Surrogate-model predictions

1. P-421c Pd4S(001) on Fm-3m CdO(100): ML-predicted r2SCAN+rVV10 (remark: this method failed a lab check: work of separation) interface separation energy 1.64 J m⁻²
2. Fm-3m platinum(110) deposited on Pnma strontium zirconate (010): ML-predicted r2SCAN+rVV10 (remark: this method failed a lab check: work of separation) interface separation energy 2.11 J m⁻²
3. P2/c yttrium tantalate (001) deposited on R-3m sodium azide (01-12): ML-predicted r2SCAN+rVV10 interface separation energy 0.8 J m⁻²
4. Pm-3m HoHg(110) deposited on Fm-3m niobium nitride (100): ML-predicted r2SCAN+rVV10 interface separation energy 2.26 J m⁻²
5. P6_3/mmc beryllium(0001) deposited on P6/mmm YCu5(0001): ML-predicted r2SCAN+rVV10 interface separation energy 3.38 J m⁻²
6. molybdenum(110) on a fluorite-structured barium fluoride (110) substrate: ML-predicted r2SCAN+rVV10 (remark: this method failed a lab check: a work of adhesion's change between two substrates) work of interfacial separation per unit area 0.53 J m⁻²
7. P4_132 Mo3Al2C(100) deposited on Pm-3m VTc(100): ML-predicted r2SCAN+rVV10 interface separation energy 6.13 J m⁻²
8. Fm-3m rhodium(111) deposited on Pm-3m HfIr3(110): ML-predicted r2SCAN+rVV10 interface separation energy 5.21 J m⁻²
9. Ibam Ti6Ge5(010) on Fm-3m Au(111): ML-predicted r2SCAN+rVV10 interface separation energy 2.79 J m⁻²
10. Fm-3m holmium arsenide (100) deposited on R-3m RbPrSe2(10-14): ML-predicted r2SCAN+rVV10 (remark: this method failed a lab check: work of separation) interface separation energy 0.71 J m⁻²
11. Pm-3m LaPb3(100) on I-43d Y2C3(110): ML-predicted r2SCAN+rVV10 interface separation energy 1.82 J m⁻²
12. Pm-3m TiTc(100) on Fddd TiSi2(111): ML-predicted r2SCAN+rVV10 interface separation energy 4.79 J m⁻²
13. Fm-3m iridium(110) deposited on P6/mmm vanadium diboride (10-12): ML-predicted r2SCAN+rVV10 interface separation energy 5.42 J m⁻²
14. P-31c Ti6O(10-10) deposited on R-3c gallium oxide (10-11): ML-predicted r2SCAN+rVV10 (remark: this method failed a lab check: work of separation) interface separation energy 4.29 J m⁻²
15. F-43m cadmium sulfide (100) deposited on Fm-3m magnesium sulfide (100): ML-predicted r2SCAN+rVV10 interface separation energy 0.43 J m⁻²
16. Hf(0001) on Pb-ended PbTiO3(100) (tetragonal perovskite structure): ML-predicted r2SCAN+rVV10 (remark: this method failed a lab check: a work of adhesion's change between two substrates) work of interfacial separation per unit area 1.82 J m⁻²
17. Im-3m tantalum(110) deposited on P6_3/mmc magnesium(0001): ML-predicted r2SCAN+rVV10 interface separation energy 2.78 J m⁻²
18. Cmcm CaAg(001) deposited on Pm-3m cesium lead fluoride (110): ML-predicted r2SCAN+rVV10 (remark: this method failed a lab check: work of separation) interface separation energy 1.1 J m⁻²
19. Fm-3m copper(111) deposited on Pm-3m ruthenium aluminide (111): ML-predicted r2SCAN+rVV10 interface separation energy 3.82 J m⁻²
20. Cmc2_1 molybdenum diphosphide (111) deposited on P6_3/m silicon nitride (10-10): ML-predicted r2SCAN+rVV10 (remark: this method failed a lab check: work of separation) interface separation energy 2.32 J m⁻²
21. Pm-3m LaPd3(111) deposited on I4/mmm Ba2ZnN2(001): ML-predicted r2SCAN+rVV10 (remark: this method failed a lab check: work of separation) interface separation energy 1.14 J m⁻²
22. P4_132 Ta3Al2C(110) deposited on Pm-3m YZn(110): ML-predicted r2SCAN+rVV10 interface separation energy 3.34 J m⁻²
23. P6_3mc zinc oxide (10-10) deposited on Fm-3m lanthanum nitride (100): ML-predicted r2SCAN+rVV10 interface separation energy 1.51 J m⁻²
24. R-3m Ba2NF(10-14) deposited on Pm-3m strontium titanate (100): ML-predicted r2SCAN+rVV10 interface separation energy 2.97 J m⁻²